Estimated by a model fitted to DFT

Q: What does ML-predicted HSE06 give for the Ti_Ga–Feᵢ complex in β-gallia in C2/m, #12?
A: The binding energy for Ti_Ga (q = 0) + Feᵢ (q = +1) -> (Ti_Ga–Feᵢ) (q = +1) (positive = bound) is 0.09 eV.

Task: estimate the estimated HSE06 result for a defect pair of a substitutional Mg impurity at the Ga site and vanadium in an interstitial position in wurtzite gallium(III) nitride in P6₃mc, #186.
Answer: binding energy for Mg_Ga (q = -1) + vanadiumᵢ (q = +3) -> (Mg_Ga–vanadiumᵢ) (q = +2) (positive = bound) 1.92 eV

Q: What does surrogate HSE06 give for the Cd_In–Feᵢ complex in monoclinic indium gallium zinc oxide in P2/m, #10 (an ordered alloy)?
A: The binding energy for neutral defects (positive = bound) is 2.92 eV.

Q: What does ML-HSE06 give for the La_Al–Mo_Al complex in alpha-aluminium oxide in R3̄c, #167?
A: The binding energy for Fermi energy at the conduction band edge (positive = bound) is 0.73 eV.

Q: What does ML-predicted HSE06 give for the Sn_Ga–Niᵢ complex in zinc-blende gallium(III) arsenide in F4̄3m, #216?
A: The binding energy for neutral defects (positive = bound) is 0.04 eV.

Q: What does estimated HSE06 give for the In_Sn–Sc_Sn complex in romarchite (stannous oxide)?
A: The binding energy for In_Sn (q = -1) + Sc_Sn (q = -1) -> (In_Sn–Sc_Sn) (q = -2) (positive = bound) is -0.21 eV.

Task: estimate the ML-predicted HSE06 result for the P_Hf–Zn_Zr complex in monoclinic ordered Hf₀.₅Zr₀.₅O₂ in Pc, #7 (an ordered alloy).
Answer: binding energy for neutral defects (positive = bound) 4.21 eV

Task: estimate the estimated HSE06 result for the B_Si–F_C complex in 3C-carborundum.
Answer: binding energy for Fermi energy at mid-gap (positive = bound) 2.92 eV

Task: estimate the ML-HSE06 result for the As_O–Ti_Hf complex in ferroelectric orthorhombic hafnium dioxide.
Answer: binding energy for As_O (q = +3) + Ti_Hf (q = 0) -> (As_O–Ti_Hf) (q = +3) (positive = bound) 1.47 eV

Task: estimate the estimated HSE06 result for the O_N–S_N complex in beta-trisilicon tetranitride.
Answer: binding energy for Fermi energy at mid-gap (positive = bound) -0.46 eV

Task: estimate the ML-predicted HSE06 result for the Mo_B–Si_B complex in cubic boron monoarsenide in F4̄3m, #216.
Answer: binding energy for neutral defects (positive = bound) 0.24 eV

Q: What does estimated HSE06 give for As on Zr's site next to Sn on Zr's site in monoclinic ZrO2 in P21/c?
A: The binding energy for As_Zr (q = +1) + Sn_Zr (q = 0) -> (As_Zr–Sn_Zr) (q = +1) (positive = bound) is 0.26 eV.

Q: What does ML-predicted HSE06 give for the Sn_W–Coᵢ complex in 2H-tungsten disulphide?
A: The binding energy for neutral defects (positive = bound) is 1.59 eV.

Task: estimate the estimated HSE06 result for a defect pair of substitutional Te and vanadium in an interstitial position in diamond cubic elemental silicon in Fd3̄m, #227.
Answer: binding energy for neutral defects (positive = bound) 0.98 eV

Q: What does ML-HSE06 give for the P_S–Si_S complex in molybdenite (molybdenum(IV) sulfide) in P6₃/mmc, #194?
A: The binding energy for P_S (q = -1) + Si_S (q = 0) + h⁺ -> (P_S–Si_S) (q = 0) (positive = bound) is 0.67 eV.

Task: estimate the estimated HSE06 result for the Mg_Ge–Ti_Ge complex in α-quartz germanium oxide in P3₁21, #152.
Answer: binding energy for Mg_Ge (q = -1) + Ti_Ge (q = 0) -> (Mg_Ge–Ti_Ge) (q = -1) (positive = bound) 0.49 eV